Crystal & Functional & Remark & Formation energy [eV/atom] \\
\hline
amorphous 32.9Sc$_2$O$_3$·60.1GeO$_2$·7Y$_2$O$_3$ & ML-DFT-r2SCAN & a learned potential made the glass & -2.92 \\
amorphous As25Sb23S52 & ML-r2SCAN+D3 & a learned potential made the glass & -0.11 \\